Estimates only: a machine-learned model predicted what each named method would give, and no value below is a calculation or measurement. Some random noise has been added.

Turning to diamond cubic Si (Fd-3m) containing one Au atom in an interstitial position attached to a vacancy with three Ga on neighbouring lattice sites, the ML-HSE06 interstitial trapping energy (energy before capture minus energy after, neutral charge states throughout) amounts to about 4.6 eV.
The ML-r²SCAN functional places the minimum segregation energy (interface minus semiconductor interior, at the most favourable site) for the Al/Si(110) interface with an interstitial C atom (remark: an idealized interface) at -2.1 eV.
With ML-HSE06, the E_bind (neutral defects, energy cost of separating the pair) for a vacancy on the Mo sublattice paired with Si at the S position in molybdenite (moly disulfide) (P6₃/mmc) is about 2.60 eV.
If you need the segregation energy (final minus initial energy as the dopant leaves the semiconductor interior for the best interface site) for ScB2 on Si(100) with In substituting for Si at the interface (remark: an idealized interface), ML-r²SCAN gives -1.2 eV.
Next is substitutional Te on the Ge site at the boundary between Ge(100) and a film of HfSi2 (remark: an idealized interface), where ML-r²SCAN puts the segregation energy per dopant atom at -3.29 eV.
The ML-HSE06 value of the pair binding energy (neutral defects, energy cost of separating the pair) for the nitrogen–oxygen complex (N_O–O_i) in B1 MgO is 0.9 eV.
